Surrogate-model predictions

When Immm Sr2PdO3(001) on P-4m2 InGaSb2(100) [zincblende (110)] is calculated with ML-predicted r2SCAN+rVV10, the interface separation energy is 0.5 J m⁻².
When GeS (001) (Pnma) deposited on BaF2 (110) (Fm-3m) is calculated with ML-predicted r2SCAN+rVV10, the interface separation energy is 0.2 J m⁻².
When the Au (111)–M′-fergusonite-structured YTaO4 (−111) interface is calculated with ML-predicted r2SCAN+rVV10 (remark: this method failed a lab check: a work of adhesion's change between two substrates), the work of interfacial separation per unit area is 0.6 J m⁻².
When R-3m B6O(01-12) on P2/c GdTaO4(001) is calculated with ML-predicted r2SCAN+rVV10, the interface separation energy is 2.7 J m⁻².
We ran ML-predicted r2SCAN+rVV10 on MoC (10-10) (P-6m2) deposited on Ca3WO6 (001) (P2_1/c) (remark: this method failed a lab check: work of separation) and found that its interface separation energy is 1.7 J m⁻².
We ran ML-predicted r2SCAN+rVV10 on SrNb4O6 (001) (P4/mmm) deposited on Fe3O4 (100) (Fd-3m) and found that its interface separation energy is 2 J m⁻².
When ZrGe (001) (Pnma) deposited on FeNi3 (100) (Pm-3m) is calculated with ML-predicted r2SCAN+rVV10, the interface separation energy is 3.3 J m⁻².
When YGe3 (010) (Cmcm) deposited on LaSe (100) (Fm-3m) is calculated with ML-predicted r2SCAN+rVV10, the interface separation energy is 1.8 J m⁻².
When TiSi2 (111) (Fddd) deposited on HfS3 (001) (P2_1/m) is calculated with ML-predicted r2SCAN+rVV10 (remark: this method failed a lab check: work of separation), the interface separation energy is 0.4 J m⁻².
We ran ML-predicted r2SCAN+rVV10 on Ce(111) on SrMoO4(001) (scheelite structure) (remark: this method failed a lab check: a work of adhesion's change between two substrates) and found that its work of interfacial separation per unit area is 1.5 J m⁻².
We ran ML-predicted r2SCAN+rVV10 on TbTe (100) (Fm-3m) deposited on Rh (111) (Fm-3m) and found that its interface separation energy is 2.7 J m⁻².
When La2BiO2 (103) (I4/mmm) deposited on W (100) (Im-3m) is calculated with ML-predicted r2SCAN+rVV10, the interface separation energy is 2.2 J m⁻².
When ScPt3 (100) (Pm-3m) deposited on LiI (100) (Fm-3m) is calculated with ML-predicted r2SCAN+rVV10 (remark: this method failed a lab check: work of separation), the interface separation energy is 0.9 J m⁻².
We ran ML-predicted r2SCAN+rVV10 on Pt2Ge3 (100) (Pnma) deposited on Ti3AlN (110) (Pm-3m) and found that its interface separation energy is 4.6 J m⁻².
We ran ML-predicted r2SCAN+rVV10 on Pd (111) (Fm-3m) deposited on NiSi2 (111) (Fm-3m) and found that its interface separation energy is 4.1 J m⁻².
We ran ML-predicted r2SCAN+rVV10 on Fm-3m ScSb(100) on Pm-3m KMgF3(100) (remark: this method failed a lab check: work of separation) and found that its interface separation energy is 0.5 J m⁻².
When Tl (0001) (P6_3/mmc) deposited on NbIr3 (111) (Pm-3m) is calculated with ML-predicted r2SCAN+rVV10, the interface separation energy is 2.3 J m⁻².
When MgB2 (0001) (P6/mmm) deposited on ZrO2 (111) (Fm-3m) is calculated with ML-predicted r2SCAN+rVV10 (remark: this method failed a lab check: work of separation), the interface separation energy is 1.2 J m⁻².
When Ce(111) on NiGe(210) (MnP structure) is calculated with ML-predicted r2SCAN+rVV10 (remark: this method has passed no lab check, and failed one on pairs that react), the work of interfacial separation per unit area is 3 J m⁻².
When WC (10-10) (P-6m2) deposited on CrB (010) (Cmcm) is calculated with ML-predicted r2SCAN+rVV10, the interface separation energy is 6.6 J m⁻².
We ran ML-predicted r2SCAN+rVV10 on CaMg2Sb2 (10-11) (P-3m1) deposited on Ar (100) (Fm-3m) and found that its interface separation energy is 0.1 J m⁻².
We ran ML-predicted r2SCAN+rVV10 on TaN (10-10) (P-6m2) deposited on GaAs (100) (F-43m) (remark: this method failed a lab check: work of separation) and found that its interface separation energy is 1 J m⁻².
We ran ML-predicted r2SCAN+rVV10 on Li(110) on Ti-ended Ti2SnC(0001) (211 MAX structure) (remark: this method has passed no lab check, and failed one on pairs that react) and found that its work of interfacial separation per unit area is 2 J m⁻².
When In (101) (I4/mmm) deposited on TbHg (111) (Pm-3m) is calculated with ML-predicted r2SCAN+rVV10, the interface separation energy is 2 J m⁻².
We ran ML-predicted r2SCAN+rVV10 on W (100) (Im-3m) deposited on Y2C (0001) (R-3m) and found that its interface separation energy is 2.9 J m⁻².
We ran ML-predicted r2SCAN+rVV10 on Ta2Se (001) (P4/nmm) deposited on BaBr2 (101) (Pnma) (remark: this method failed a lab check: work of separation) and found that its interface separation energy is 0.3 J m⁻².
We ran ML-predicted r2SCAN+rVV10 on Ti5Si4 (100) (P4_12_12) deposited on ZrSiO4 (100) (I4_1/amd) (remark: this method failed a lab check: work of separation) and found that its interface separation energy is 1.6 J m⁻².
We ran ML-predicted r2SCAN+rVV10 on Pm-3m VIr3(111) on Pm-3m LaAlO3(110) (remark: this method failed a lab check: work of separation) and found that its interface separation energy is 1.6 J m⁻².
We ran ML-predicted r2SCAN+rVV10 on Ta2N (11-2-1) (P-31m) deposited on HfO2 (100) (P4_2/nmc) (remark: this method failed a lab check: work of separation) and found that its interface separation energy is 1.9 J m⁻².
When CrO2 (110) (P4_2/mnm) deposited on TiC (100) (Fm-3m) is calculated with ML-predicted r2SCAN+rVV10, the interface separation energy is 3 J m⁻².
When NaInS2 (10-14) (R-3m) deposited on TiO2 (112) (I4_1/amd) is calculated with ML-predicted r2SCAN+rVV10, the interface separation energy is 0.7 J m⁻².
We ran ML-predicted r2SCAN+rVV10 on MgPd (100) (Pm-3m) deposited on Mg (0001) (P6_3/mmc) and found that its interface separation energy is 2.9 J m⁻².